Surrogate-model predictions

Q: What does estimated r2SCAN+rVV10 give for the K(110)–HfN(001) interface (remark: this method has passed no lab check, and failed one on pairs that react)?
A: The work of separation is 0.57 J/m².

Task: estimate the estimated r2SCAN+rVV10 result for the L12 VRh3(111)/rhombohedral Bi2Te3(0001) interface (remark: this method failed a lab check: work of separation).
Answer: work of separation 1.37 J/m²

Task: estimate the estimated r2SCAN+rVV10 result for the ε-GaSe(0001)/rhombohedral CdCN2(11-20) interface.
Answer: work of separation 0.32 J/m²

Q: What does estimated r2SCAN+rVV10 give for the Ag(111)–NbSi2(0001) interface (remark: this method has passed no lab check, and failed one on pairs that react)?
A: The work of separation is 2.25 J/m².

Q: What does estimated r2SCAN+rVV10 give for the B35 CoSn(0001)/cubic Na2S(111) interface (remark: this method failed a lab check: work of separation)?
A: The work of separation is 0.5 J/m².

Q: What does estimated r2SCAN+rVV10 give for P42/nmc ZrO2(001) on F-43m CuCl(110)?
A: The work of separation is 0.9 J/m².

Q: What does estimated r2SCAN+rVV10 give for the orthorhombic Ir2Si(001)/tetragonal ZnCN2(110) interface (remark: this method failed a lab check: work of separation)?
A: The work of separation is 0.96 J/m².

Q: What does estimated r2SCAN+rVV10 give for the cubic BaNbO3(110)/ReO3-type UO3(100) interface (remark: this method failed a lab check: work of separation)?
A: The work of separation is 2.38 J/m².